Estimates for ideal, clean interfaces

| crystal | functional | remark | work of separation [J/m²] |
|---|---|---|---|
| cubic YbHg(100)/tetragonal ZrH2(112) stack | ML-predicted r2SCAN+rVV10 | - | 1.87 |
| orthorhombic NaAlF4(010)/rhombohedral BaSiF6(10-10) stack | ML-predicted r2SCAN+rVV10 | - | 0.26 |
| α2-Ti3Al(10-10)/tetragonal Mo2B(101) stack | ML-predicted r2SCAN+rVV10 | - | 4.93 |
| P-3m1 CaMg2N2(0001) on P63mc InN(0001)A | ML-predicted r2SCAN+rVV10 | - | 2.29 |
| rock-salt ThSe(100)/cubic ZnSe(100) stack | ML-predicted r2SCAN+rVV10 | this method failed a lab check: work of separation | 1 |
| I41/amd YSi2(103) on I4/mcm CuAl2(211) | ML-predicted r2SCAN+rVV10 | - | 1.91 |
| half-Heusler DyNiSb(110)/tetragonal CuGaSe2(110) stack | ML-predicted r2SCAN+rVV10 | - | 1.27 |
| α-BaCu2S2(100)/cubic CaSe(100) stack | ML-predicted r2SCAN+rVV10 | - | 0.99 |
| tetragonal CrO2(110)/tetragonal NbAs(001) stack | ML-predicted r2SCAN+rVV10 | - | 3.67 |
| trigonal BaMg2As2(0001)/tetragonal BaTiO3(210) stack | ML-predicted r2SCAN+rVV10 | - | 1.32 |
| R-3m Sb2Te2Se(0001) on R-3 NiTiO3(0001) | ML-predicted r2SCAN+rVV10 | - | 0.62 |
| Fm-3m ZrB12(110) on Pm-3n Cr3Si(110) | ML-predicted r2SCAN+rVV10 | - | 6.01 |
| Fm-3m NdSe(100) on Pnma Sr2Ge(001) | ML-predicted r2SCAN+rVV10 | this method failed a lab check: work of separation | 0.76 |
| Pm-3m Pd3Sn(110) on Fd-3m LaPt2(110) | ML-predicted r2SCAN+rVV10 | - | 3.56 |
| Ce(111) on N-ended Ti3AlN(001) (antiperovskite structure) | ML-predicted r2SCAN+rVV10 | this method has passed no lab check, and failed one on pairs that react | 2.48 |
| rhombohedral LaCuO3(01-12)/L21 Co2FeAl(110) stack | ML-predicted r2SCAN+rVV10 | - | 4.51 |
| CsCl-type PrCd(111)/cubic LaCd(111) stack | ML-predicted r2SCAN+rVV10 | - | 2.26 |
| tetragonal Sn(100)/cubic YMg(110) stack | ML-predicted r2SCAN+rVV10 | - | 2.08 |
| trigonal IrGe4(0001)/zircon-type NbBO4(100) stack | ML-predicted r2SCAN+rVV10 | this method failed a lab check: work of separation | 1.02 |
| fcc Rh(100)/monoclinic Co2Al9(001) stack | ML-predicted r2SCAN+rVV10 | - | 5.51 |
| cubic ScAl3(100)/tetragonal AlInAs2(100) [zincblende (110)] stack | ML-predicted r2SCAN+rVV10 | this method failed a lab check: work of separation | 1.36 |
| P-6m2 NbN(10-10) on R-3c TeO3(11-20) | ML-predicted r2SCAN+rVV10 | this method failed a lab check: work of separation | 2.88 |
| tetragonal Ba2Nb5O9(001)/cubic ScPt3(110) stack | ML-predicted r2SCAN+rVV10 | - | 2.04 |
| Pt(111) on TaN(10−11) (ε-TaN structure) | ML-predicted r2SCAN+rVV10 | this method has passed no lab check, and failed one on pairs that react | 4 |